# Machine-learning estimates

Formula & Space group & Case & Method & Remark & Donor level (0/+1) above E$_{v}$ [eV] \\
\hline
magnesium fluoride & No. 136 & F vacancy (V$_{F}$) & ML-r2SCAN with HSE06 band edges & further charges may be stable & 7.09 \\